Predictions of a model fitted to DFT (not simulated directly).

ML-r²SCAN+rVV10 with HSE06 band edges run on trigonal ZrTe2(0001) on top of tetragonal Sr2TiO4(001) (remark: this method failed a lab check) finished: E_c − E_F at the interface = 2.8 eV
an ML model of a dielectric-dependent hybrid with spin–orbit coupling run on junction between AgNbO3 and PbGeO3, pseudomorphic on CaTiO3(001) (remark: this method failed a lab check) finished: valence-band edge of the first layer above that of the second layer = 0.2 eV
ML-r²SCAN+rVV10 run on BaSr2ScGaN4 (C2, #5), neutral vacancy on the N sublattice, N-rich finished: ΔE_f = 2.8 eV
ML-r²SCAN+rVV10 run on Ga (R-3m), dilute Y solute finished: enthalpy of solution from the pure element = -0.8 eV
ML-DFT (r2SCAN) run on Ho2Al3Si2 (C2/m, #12) finished: G = 73 GPa
ML-DFT (r2SCAN) run on OsSb2 (Pnnm, #58) finished: high-frequency relative permittivity = 19
ML-DFT (r2SCAN) run on MnMoN2 (R3m) finished: heat of formation = -0.6 eV per atom
an ML model of the study of adsorption in HSE06+D4 (starting from r²SCAN's structures) run on (111)-oriented Ca5RhPd4 surface (P4/mmm, #123) finished: CO adsorption energy (HSE06+D4) = -2.3 eV
ML-r²SCAN with HSE06's shift run on amorphous AlTiOx (Al:Ti = 70:30) (remark: a learned potential made the glass; this method failed a lab check) finished: predicted band gap energy by the Tauc method = 4.3 eV
ML-r²SCAN+U run on Co4O7 (P-1, #2) finished: heat of formation = -1.0 eV per atom
an ML model of a dielectric-dependent hybrid with spin–orbit coupling run on junction between Sr0.5Ca0.5SnO3 and Ba0.5Ca0.5Sn0.75Ti0.25O3, pseudomorphic on K0.5Ag0.5NbO3(001) (remark: this method failed a lab check) finished: valence-band edge of the first layer above that of the second layer = -0.2 eV
ML-r²SCAN with HSE06's shift run on amorphous As81B19 oxynitride with 31% N (remark: a learned potential made the glass; this method failed a lab check) finished: predicted band gap energy by the Tauc method = 3.6 eV